Surrogate-model predictions

## hafnon, HfSiO4, vacant O site paired with substitutional Fe on the Si site at nearest-neighbour distance
ML-HSE06 results
remark: shallow levels aren't counted
E(+2/+1) − E_VBM: 0.89 eV

## monoclinic HfO2, complex of a P atom occupying an O site and a F interstitial
estimated HSE06 results
complex binding energy for total charge +4: 2.72 eV

## h-boron nitride (P6_3/mmc), pair made of Be substituting for B and interstitial vanadium
estimated HSE06 results
binding energy (Be_B^- + vanadium_i^0 → (Be_B–vanadium_i)^-, positive if bound): 0.83 eV

## alpha-quartz GeO2 (P3121), single Cr interstitial and the V_O defect side by side
surrogate HSE06 results
remark: shallow levels aren't counted
+1/0 charge-state transition energy above the VBM: 4.23 eV

## C (Fd-3m), interstitial Br atoms in the +3 charge state, diamond-cubic
ML-r2SCAN results
energy barrier for diffusion (excluding formation): 5.87 eV

## bixbyite In2O3 (Ia-3), one Be atom in place of a host In atom in the first coordination shell of Ca occupying one In site
estimated HSE06 results
binding energy (positive if they attract) (between neutral defects): 1.34 eV

## cubic BAs (F-43m), complex of interstitial Cu and an extra, interstitial H atom
surrogate HSE06 results
remark: shallow levels aren't counted
+1/0 charge-state transition energy above the VBM: 0.1 eV

## 3C-SiC, vacancy-assisted O on Si sites (with V_Si) in charge state 0
ML-HSE06 results
rate-limiting migration barrier: 6.76 eV

## ZrO2 (P42/nmc), C migration by the interstitial mechanism, tetragonal, charge -2
surrogate r2SCAN results
migration energy: 1.57 eV

## HfZrO4 (Pc), complex of an In atom occupying a Hf site and a Re_Hf substitution, an ordered alloy
ML-HSE06 results
remark: shallow levels aren't counted
thermodynamic charge transition level (0/-1) from the valence band: 3.89 eV

## monoclinic Ga2O3, As_Ga-Co_i pair
estimated HSE06 results
complex binding energy for total charge +2: -0.16 eV

## c-Si, F_i defect in the first coordination shell of one Co atom in an interstitial position
estimated HSE06 results
remark: shallow levels aren't counted
E_C − ε(+2/0): 0.88 eV